Estimated by a model fitted to DFT

Within estimated r²SCAN+rVV10, a Pb (001) coating on B-terminated MoB₂ (0001) (rhombohedral MoB₂ type) (remark: this method has passed no lab check, and failed one on pairs that react) is found to have an interface separation energy of 1.43 J/m2.

V₃Sb (100) (Pm3̄n)/Nb (100) (Im3̄m) was studied in estimated r²SCAN+rVV10, where its work of separation per unit area equals 4.05 J/m2.

Within estimated r²SCAN+rVV10, PtGe (001) (Pnma)/ThRh₃ (100) (Pm3̄m) is found to have a work of separation per unit area of 3.9 J/m2.

Within estimated r²SCAN+rVV10, WC (101̄0) (P6̄m2)/Co₂FeAl (100) (Fm3̄m) is found to have a work of separation per unit area of 5.95 J/m2.

Within estimated r²SCAN+rVV10, YIr₂ (100) (Fd3̄m)/RuAl (100) (Pm3̄m) is found to have a work of separation per unit area of 4.18 J/m2.

Within estimated r²SCAN+rVV10, SrSn (010) (Cmcm)/YSi (111) (Cmcm) is found to have a work of separation per unit area of 1.08 J/m2.

Rh (100) (Fm3̄m)/CaZnF₄ (001) (I4₁/a) was studied in estimated r²SCAN+rVV10 (remark: this method failed a lab check: work of separation), where its work of separation per unit area equals 0.67 J/m2.

MgB₂ (101̄1) (P6/mmm)/KHgF₃ (100) (Pm3̄m) was studied in estimated r²SCAN+rVV10 (remark: this method failed a lab check: work of separation), where its work of separation per unit area equals 3.46 J/m2.

Within estimated r²SCAN+rVV10, Hf₅Te₄ (110) (I4/m)/LaSF (001) (P4/nmm) (remark: this method failed a lab check: work of separation) is found to have a work of separation per unit area of 0.75 J/m2.

Im-3m W(110) on I41/a CaZnF4(001) was studied in estimated r²SCAN+rVV10 (remark: this method failed a lab check: work of separation), where its work of separation per unit area equals 1.15 J/m2.

P21/m Nb2Se3(10-1) on P21/m MoTe2(001) was studied in estimated r²SCAN+rVV10, where its work of separation per unit area equals 0.35 J/m2.

MoGe₂ (001) (Pnma)/MgO (100) (Fm3̄m) was studied in estimated r²SCAN+rVV10 (remark: this method failed a lab check: work of separation), where its work of separation per unit area equals 0.94 J/m2.

NiSi₂ (110) (Fm3̄m)/Dy₂O₃ (110) (Ia3̄) was studied in estimated r²SCAN+rVV10 (remark: this method failed a lab check: work of separation), where its work of separation per unit area equals 1.44 J/m2.

Within estimated r²SCAN+rVV10, a CuZn (110) coating on B-terminated ReB₂ (0001) (rhenium diboride type) (remark: this method has passed no lab check, and failed one on pairs that react) is found to have an interface separation energy of 2.22 J/m2.

NbSe₂ (0001) (P6₃/mmc)/Ir₄Si₅ (001) (P2₁/m) was studied in estimated r²SCAN+rVV10, where its work of separation per unit area equals 1.77 J/m2.

Within estimated r²SCAN+rVV10, Pb (111) (Fm3̄m)/AlGaN₂ (010) (Pmc2₁) [wurtzite (10-10)] (remark: this method failed a lab check: work of separation) is found to have a work of separation per unit area of 1.2 J/m2.

Within estimated r²SCAN+rVV10, RuAl (110) (Pm3̄m)/PbTiO₃ (100) (P4mm) (remark: this method failed a lab check: work of separation) is found to have a work of separation per unit area of 1.94 J/m2.

Within estimated r²SCAN+rVV10, NbN (100) (Fm3̄m)/ZnIn₂Se₄ (001) (I4̄) (remark: this method failed a lab check: work of separation) is found to have a work of separation per unit area of 1.07 J/m2.

PtSn₂ (110) (Fm3̄m)/ScRh₃ (110) (Pm3̄m) was studied in estimated r²SCAN+rVV10, where its work of separation per unit area equals 3.03 J/m2.

Within estimated r²SCAN+rVV10, a Zr (0001) coating on Si-terminated Mo₃Si (110) (A15 type) (remark: this method has passed no lab check, and failed one on pairs that react) is found to have an interface separation energy of 4.11 J/m2.

Within estimated r²SCAN+rVV10, R-3m PtTe(0001) on P-3m1 MgI2(01-11) (remark: this method failed a lab check: work of separation) is found to have a work of separation per unit area of 0.25 J/m2.

a Cu (111) coating on NbC (110) (rock salt type) was studied in estimated r²SCAN+rVV10 (remark: this method has passed no lab check, and failed one on pairs that react), where its interface separation energy equals 3.38 J/m2.

Within estimated r²SCAN+rVV10, a Re (0001) coating on NaTaO₃ (001) (orthorhombic perovskite type) (remark: this method failed a lab check: a work of adhesion's change between two substrates) is found to have an interface separation energy of 1.19 J/m2.

Within estimated r²SCAN+rVV10, TaN (112̄0) (P6̄m2)/Zr₃Al₃C₅ (0001) (P6₃/mmc) is found to have a work of separation per unit area of 3.26 J/m2.

Within estimated r²SCAN+rVV10, C2/m Pt3Si(10-1) on Cmce BaSiN2(010) (remark: this method failed a lab check: work of separation) is found to have a work of separation per unit area of 1.7 J/m2.

Al (100) (Fm3̄m)/YZn (110) (Pm3̄m) was studied in estimated r²SCAN+rVV10, where its work of separation per unit area equals 2.32 J/m2.

Within estimated r²SCAN+rVV10, CaSnO₃ (011̄2) (R3̄)/CuGaS₂ (101) (I4̄2d) is found to have a work of separation per unit area of 1.06 J/m2.

NbAs₂ (101̄) (C2/m)/DyH₂ (111) (Fm3̄m) was studied in estimated r²SCAN+rVV10, where its work of separation per unit area equals 1.71 J/m2.

Pt₂Si (101) (I4/mmm)/NiSi (001) (Pnma) was studied in estimated r²SCAN+rVV10, where its work of separation per unit area equals 2.75 J/m2.

a Zn (0001) coating on Si-terminated Mo₅Si₃ (110) (W5Si3 type) was studied in estimated r²SCAN+rVV10 (remark: this method has passed no lab check, and failed one on pairs that react), where its interface separation energy equals 1.82 J/m2.

LiZn (111) (Fd3̄m)/MoSe₂ (0001) (P6₃/mmc) was studied in estimated r²SCAN+rVV10 (remark: this method failed a lab check: work of separation), where its work of separation per unit area equals 0.69 J/m2.

Within estimated r²SCAN+rVV10, AgGaTe₂ (101) (I4̄2d)/KO (010) (Cmce) is found to have a work of separation per unit area of 0.32 J/m2.